ML-r²SCAN+rVV10 with HSE06 band edges gives substitutional Nd on the Sn site in MgSnAs2 (#122) (remark: further charges may be stable; 4f levels left out) an E(0/+1) - E_VBM of 0.12 eV.
ML-r²SCAN gives Ac6As2BrSe3 (#12) a plasma frequency ω_p of 3.51 eV.
ML-HSE gives a F monovacancy in SrLuF5 (#14) (remark: further charges may be stable) an E(0/+1) - E_VBM of 7.63 eV.
ML-r²SCAN predicts that Sr3Pd2Ga4 (C2/m) has a predicted E_g of 0.00 eV.
ML-r²SCAN gives NbV2Ga (#123) a formation energy from the elements of -0.23 eV/atom.
ML-GGA-PBEsol gives Nb2Pd (#69) a bulk modulus B of 202 GPa.
ML-r²SCAN with HSE06 band edges gives Zr on Sc's site in Sr2ScGaS5 (Cmc21) (remark: further charges may be stable) an E(0/+1) - E_VBM of 2.34 eV.
ML-HSE06 + SOC predicts that Zn0.1875Cd0.8125Se/Cd0.1875Mg0.8125Se on GaAs0.1875Sb0.8125(110) (remark: this method failed a lab check) has a barrier height for electrons going from Zn0.1875Cd0.8125Se to Cd0.1875Mg0.8125Se of 0.82 eV.
ML-r²SCAN gives CaSnF4 (#123) a CBM effective mass of 0.59 mₑ.
ML-r²SCAN+rVV10 gives amorphous Mg0.67Zr0.33Ox (remark: a learned potential made the glass) a formation energy per atom (E_form) of -3.20 eV/atom.
ML-r²SCAN gives NaSr2In(CN2)4 (#15) a CBM effective mass of 1.01 mₑ.
ML-r²SCAN+rVV10 with HSE06 band edges gives trigonal lanthanum oxide (01-11) grown on monoclinic manganese phosphorus trisulfide (001) a barrier height for holes going from La2O3 to MnPS3 of 0.73 eV.
ML-HSE predicts that a (10-13)-oriented surface of VAs2O6 (#162) (from the bulk band edges) has an IP of 6.52 eV.
ML-r²SCAN+rVV10 predicts that the copper(100)/single-layer zirconium trisulfide contact has an unrelaxed W_sep of 2.07 J m⁻².
ML-r²SCAN+U+rVV10 predicts that Cu2CaTeO6 (Ibca) has a shear modulus of 64 GPa.
an ML model of a learned potential gives amorphous Ga–As–Sb–Se (8 at.% Ga, 11 at.% As, 21 at.% Sb and 60 at.% Se) a ρ of 4.89 g/cm3.
ML-r²SCAN gives a (001)-oriented surface of ordered LaSb0.2P0.8 (#12) a workfunction of 3.28 eV.
ML-DD-r²SCANH with spin-orbit coupling gives Ra16Pr7YIn8Te40 (Pmc21) (remark: 4f levels left out) a predicted E_g of 1.61 eV.
ML-r²SCAN+rVV10 predicts that Ag2GaSbTe4 (#82) has a CBM effective mass of 0.38 mₑ.
ML-r²SCAN gives La3Nd4Mg2Sn6Au9 (#12) a formation energy from the elements of -0.87 eV/atom.
ML-r²SCAN with hybrid band edges predicts that a-Nb0.9Tb0.1O2.4 deposited on 4H-SiC (remark: a learned potential made the glass; this method failed a lab check; 4f levels left out) has a conduction band offset (Nb0.9Tb0.1O2.4 minus 4H-SiC) of -0.20 eV.
ML-r²SCAN+rVV10 gives LiInSiS4 (#74) a predicted E_g of 1.30 eV.
ML-r²SCAN predicts that the dilute limit of Cr doping in Nb (#229) has a solution energy relative to the elemental solute of 0.41 eV.
ML-r²SCAN predicts that the crystalline Mo3Os–a-HfO2 interface (remark: a learned potential made the glass) has a rigid work of separation of 2.80 J m⁻².
ML-HSE gives a (11-1)-oriented surface of Ge2WO7 (#5) (from the bulk band edges) an IP of 9.82 eV.
ML-HSE06 + SOC gives Al0.25Ga0.75As/Al0.3125Ga0.6875As0.625Sb0.375 on Si(110) (remark: this method failed a lab check) a barrier height for electrons going from Al0.25Ga0.75As to Al0.3125Ga0.6875As0.625Sb0.375 of -0.18 eV.
ML-HSE predicts that Zn3PBr2F (#6) has a predicted E_g of 2.60 eV.
ML-HSE06 + SOC gives the Al0.4375Ga0.5625Sb/InAs0.3125P0.6875 heterojunction grown on InAs0.625P0.375(001) (remark: this method failed a lab check) a barrier height for holes going from Al0.4375Ga0.5625Sb to InAs0.3125P0.6875 of 0.76 eV.
ML-r²SCAN predicts that a (210)-oriented surface of Zn3ZrTi2N6 (#33) (from the bulk band edges) has an IP of 4.91 eV.
ML-r²SCAN+rVV10 predicts that Fe4Co8Se9O12 (#8) has a shear modulus of 34.8 GPa.
ML-r²SCAN gives Na2Nb3S6 (#155) a predicted E_g of 0.00 eV.
ML-r²SCAN predicts that Be4ZnW4AuC4 (P4/mmm) has a plasma frequency ω_p of 4.37 eV.